Estimates for ideal, clean interfaces

At the ML-estimated r2SCAN+rVV10 level, the orthorhombic Bi₂TeO₆(010)/orthorhombic strontium hydride (100) interface shows a work of separation of 1.4 J/m².
At the ML-estimated r2SCAN+rVV10 level, P63/mmc Zr(10-10) on Fm-3m Pd(100) shows a work of separation of 5.37 J/m².
At the ML-estimated r2SCAN+rVV10 level, C2/m As2Te3(001) on R-3m RbYS2(0001) shows a work of separation of 0.31 J/m².
At the ML-estimated r2SCAN+rVV10 level, the CsCl-type PrHg(111)/hexagonal molybdenum ditelluride (0001) interface (remark: this method failed a lab check: work of separation) shows a work of separation of 1.06 J/m².
According to ML-estimated r2SCAN+rVV10, I41md NbAs(103) on Immm Sr2PdO3(001) (remark: this method failed a lab check: work of separation) has a work of separation of 0.66 J/m².
According to ML-estimated r2SCAN+rVV10, the α-Pt₂Si(101)/orthorhombic platinum silicide (101) interface has a work of separation of 2.58 J/m².
At the ML-estimated r2SCAN+rVV10 level, the cubic FeNi₃(110)/orthorhombic trinickel boride (010) interface shows a work of separation of 4.7 J/m².
At the ML-estimated r2SCAN+rVV10 level, the tantalum nitride (101̄0) [P6̄m2]/cubic silver bromide (100) interface (remark: this method failed a lab check: work of separation) shows a work of separation of 0.64 J/m².
At the ML-estimated r2SCAN+rVV10 level, the tetragonal tantalum arsenide (103)/β-YSF(0001) interface (remark: this method failed a lab check: work of separation) shows a work of separation of 0.6 J/m².
At the ML-estimated r2SCAN+rVV10 level, the δ-Ni₂Si(100)/tetragonal tellurium dioxide (110) interface (remark: this method failed a lab check: work of separation) shows a work of separation of 1.62 J/m².
At the ML-estimated r2SCAN+rVV10 level, the β′-TaRu(101)/hexagonal cadmium selenide (101̄0) interface (remark: this method failed a lab check: work of separation) shows a work of separation of 1.7 J/m².
According to ML-estimated r2SCAN+rVV10, the B2 TiRe(110)/tetragonal Ba₂ZrO₄(001) interface (remark: this method failed a lab check: work of separation) has a work of separation of 1.13 J/m².
According to ML-estimated r2SCAN+rVV10, the cubic yttrium dihydride (110)/orthorhombic perovskite sodium magnesium fluoride (010) interface (remark: this method failed a lab check: work of separation) has a work of separation of 1.01 J/m².
At the ML-estimated r2SCAN+rVV10 level, the D022 NbGa₃(112)/cubic scandium dodecaboride (100) interface shows a work of separation of 3.23 J/m².
At the ML-estimated r2SCAN+rVV10 level, the cubic hafnium carbide (100)/tetragonal molybdenum dioxide (001) interface shows a work of separation of 1.74 J/m².
According to ML-estimated r2SCAN+rVV10, R-3c AlF3(01-12) on R-3 CaMgC2O6(10-14) has a work of separation of 0.81 J/m².